# Values estimated by a neural network for known or invented materials (not calculations)

Compound; Space group; System; Method; γ_surf [J/m^2]
Mg4Ta2O9; Pbcn; (110) surface; ML-r2SCAN; 1.31
thallium yttrium oxide Tl6Y2O; R-3; (21-31) facet; ML-r²SCAN+rVV10; 0.64
SbNb6Mg (312); Pm-3; -; ML-r2SCAN; 2.00
intermetallic Ta2VAu2 (001); I4/mmm; -; ML-r2SCAN; 1.58
Sm5Ni3C; P21/m; (100) surface; ML-r2SCAN; 0.93
KFeO(CO3); Pnma; (110) surface; ML-r2SCAN; 0.45
ScCo4Bi6; I-42m; (001) surface; ML-r2SCAN; 0.45
hafnium zirconium indium oxide Hf6Zr3In2O4; P42/mmc; (105) facet; ML-r2SCAN; 1.61